Machine-learning estimates for possibly hypothetical materials

orthorhombic Bi2HgGeO6 [Pbcn] (at T = 300 K) was studied in ML-r²SCAN, where its median lifetime (heat carriers) equals 2.50 ps.
Within ML-r²SCAN, monoclinic La2SiO4(CN2) [P2_1/c] (at T = 300 K) is found to have a median lifetime (heat carriers) of 3.09 ps.
monoclinic Ho2Si2O7 [P2_1/c] (at T = 300 K) was studied in ML-r²SCAN, where its median lifetime (heat carriers) equals 15.4 ps.
Within ML-r²SCAN, monoclinic Ti3Mn7Ag3S6I12 [C2/m] (at T = 300 K) is found to have a median lifetime (heat carriers) of 9.2 ps.
Within ML-r2SCAN+rVV10, tetragonal Li2MgGeTe4 [I-42m] (at T = 300 K) is found to have a median lifetime (heat carriers) of 36.6 ps.
Within ML-r²SCAN, monoclinic Rb2Sn4O9 [C2/m] (at T = 300 K) is found to have a median lifetime (heat carriers) of 9.1 ps.
Within ML-r²SCAN, K2InMo3O9F3 [C2] (at 300 K) is found to have a median lifetime (heat carriers) of 1.77 ps.
Within ML-r2SCAN+rVV10, rhombohedral Cs3Ag3P2 [R-3m] (at T = 300 K) is found to have a median lifetime (heat carriers) of 6.6 ps.